Approximate values from a learned model for real and hypothetical materials (not simulated directly)

Zn2Ge3O8 in P4332
functional: ML-PBEsol+U
remark: without LO-TO splitting
highest zone-center phonon frequency: 761 cm-1

W(110)/Sn-terminated orthorhombic perovskite-structured CaSnO3(010) stack
functional: ML-r²SCAN+rVV10 with HSE06 band edges
electron barrier: 0.81 eV